formula & method & remark & work of separation [J/m²] \\
\hline
Zr(0001) on Sr-ended SrVO3(001) (cubic perovskite structure) & ML-r2SCAN+rVV10 & this method failed a lab check & 2.04 \\
Nb(110) on RuB2(110) (ruthenium diboride structure) & ML-r2SCAN+rVV10 & this method failed a lab check & 4.92 \\